Rough figures, taken from calculations and perturbed at random

monoclinic hafnium oxide, Zr_Hf-Ti_Hf by approximate HSE06 => pair binding energy (Fermi energy at mid-gap, positive means attraction) 0.02 eV